GaP0.25Sb0.75/In0.5625Al0.4375As on InP(110) by ML-HSE06 with spin–orbit coupling => estimated first layer's gap 0.81 eV
AlSb/In0.6875Al0.3125As0.75Sb0.25 on In0.375Al0.625Sb(001) by ML-HSE06 with spin–orbit coupling => estimated first layer's gap 1.33 eV
In0.625Al0.375As0.875P0.125/In0.4375Ga0.5625As interface grown on GaSb(110) by ML-HSE06 with spin–orbit coupling => estimated first layer's gap 0.68 eV
In0.6875Al0.3125P/In0.125Ga0.875As0.625Sb0.375 interface grown on AlAs(001) by ML-HSE06 with spin–orbit coupling => estimated first layer's gap 2.15 eV
AlSb/Hg0.3125Cd0.6875Se interface grown on InP(001) by ML-HSE06 with spin–orbit coupling => estimated first layer's gap 1.12 eV
GaAs0.75Sb0.25/In0.4375Al0.0625Ga0.5P interface grown on GaAs(001) by ML-HSE06 with spin–orbit coupling => estimated first layer's gap 0.94 eV
Al0.1875Ga0.8125N/In0.1875Al0.8125N interface grown on ZnO(0001) by ML-HSE06 with spin–orbit coupling => estimated first layer's gap 3.31 eV
Cd0.0625Mg0.9375S/In0.0625Al0.9375As0.75P0.25 interface grown on InP(001) by ML-HSE06 with spin–orbit coupling => estimated first layer's gap 3.80 eV
GaAs0.0625Sb0.9375/Al0.625Ga0.375As0.375P0.625 on GaSb(001) by ML-HSE06 with spin–orbit coupling => estimated first layer's gap 0.513 eV
AlAs0.0625P0.9375/Al0.5Ga0.5P0.625Sb0.375 interface grown on GaAs(001) by ML-HSE06 with spin–orbit coupling => estimated first layer's gap 1.88 eV
In0.1875Al0.125Ga0.6875As/Al0.75Ga0.25As0.5625Sb0.4375 interface grown on InP(001) by ML-HSE06 with spin–orbit coupling => estimated first layer's gap 0.82 eV
In0.125Al0.875As/AlSb on GaAs0.5Sb0.5(001) by ML-HSE06 with spin–orbit coupling => estimated first layer's gap 1.71 eV
Zn0.3125Cd0.6875Se/Al0.75Ga0.25As0.375Sb0.625 interface grown on InP(001) by ML-HSE06 with spin–orbit coupling => estimated first layer's gap 1.54 eV
Mg0.3125Zn0.6875O/In0.25Al0.75N interface grown on AlN(10−10) by ML-HSE06 with spin–orbit coupling => estimated first layer's gap 3.24 eV
In0.3125Ga0.6875As/Al0.125Ga0.875As interface grown on In0.25Al0.75As(001) by ML-HSE06 with spin–orbit coupling => estimated first layer's gap 0.79 eV
In0.5Ga0.5P/ZnS0.625Se0.25Te0.125 interface grown on GaAs(001) by ML-HSE06 with spin–orbit coupling => estimated first layer's gap 1.94 eV
Hg0.5625Zn0.125Mg0.3125Se0.625Te0.375/AlSb interface grown on GaSb(001) by ML-HSE06 with spin–orbit coupling => estimated first layer's gap 0.72 eV
Al0.8125Ga0.1875P/In0.375Al0.625P interface grown on InP(001) by ML-HSE06 with spin–orbit coupling => estimated first layer's gap 1.30 eV
InAs0.375P0.625/GaAs0.6875Sb0.3125 interface grown on InP(001) by ML-HSE06 with spin–orbit coupling => estimated first layer's gap 0.96 eV
Mg0.1875Cd0.0625Zn0.75O/Mg0.0625Zn0.9375O interface grown on ZnO(10−10) by ML-HSE06 with spin–orbit coupling => estimated first layer's gap 2.70 eV
GaAs0.9375P0.0625/InAs0.6875P0.3125 interface grown on GaSb(110) by ML-HSE06 with spin–orbit coupling => estimated first layer's gap 0.192 eV
Si0.53125Ge0.46875/Si0.59375Ge0.40625 on InP(001) by ML-HSE06 with spin–orbit coupling => estimated first layer's gap 0.405 eV
GaAs0.9375P0.0625/ZnS0.25Te0.75 interface grown on Si(110) by ML-HSE06 with spin–orbit coupling => estimated first layer's gap 1.09 eV
MgS/AlP on GaAs(001) by ML-HSE06 with spin–orbit coupling => estimated first layer's gap 4.48 eV